We used a machine-learned model to estimate what the named method would give for every value below; these are not calculations or measurements. Some random noise has been added.

The table lists the ML-predicted HSE06 binding energy of the complex for neutral pair from neutral constituents (positive if bound) for fluorine in an interstitial position complexed with titanium in an interstitial position in rutile SnO2 (P4_2/mnm) as 3.94 eV.
ML-predicted HSE06 puts the Eb (neutral pair from neutral constituents, positive if bound) for Mn replacing Mg complexed with Mn replacing Mg in rocksalt MgO at 1.6 eV.
Density functional theory with ML-predicted HSE06 puts the pair binding energy (positive if bound) for neutral defects for Pt on N's site next to interstitial Nb in Si2N2O (Cmc21) at 3.13 eV.
If ML-predicted HSE06 is used for interstitial Au next to interstitial Cu in 3C-SiC (F-43m), the resulting pair binding energy (energy cost of separating the pair) for neutral defects is about 1.9 eV.
As for Ag substituting for W paired with Br substituting for Se in 2H-WSe$_2$ (#194), the binding energy (positive if they attract) (between neutral defects) with ML-predicted HSE06 comes out at 1.9 eV.
With exchange and correlation described by ML-predicted HSE06, the binding energy (positive if they attract) (between neutral defects) for Au on B's site next to Y on B's site in cubic BAs (F-43m) is 1.14 eV.
In the case of 1L MoSe2 with an extra titanium atom on the monolayer sitting right next to a single zirconium adatom, the neutral-pair binding energy (positive when the pair is more stable than its separate neutral parts) from ML-predicted HSE06 is about 2.24 eV.
When a Ba atom occupying a B lattice site complexed with vanadium in an interstitial position in c-boron nitride is treated with ML-predicted HSE06, the association energy for neutral defects (positive if bound) is about 5.91 eV.
